Crystal & Symmetry & Method & K$_{0}$ [GPa] \\
\hline
tetragonal ordered CaPt$_{2}$Ga$_{1.5}$In$_{0.5}$ & P$\bar{4}$m2, tetragonal & ML-DFT-r2SCAN & 111 \\
orthorhombic Ca$_{3}$FeO$_{7}$Sb & Cmcm, orthorhombic & ML-r2SCAN+U & 143 \\
orthorhombic lanthanum sulfobromide & Pmmn, orthorhombic & ML-r2SCAN+rVV10 & 22 \\
rhombohedral Ag$_{6}$Al$_{7}$Ga$_{14}$Gd$_{9}$ & R$\bar{3}$m, rhombohedral & ML-DFT-r2SCAN & 83 \\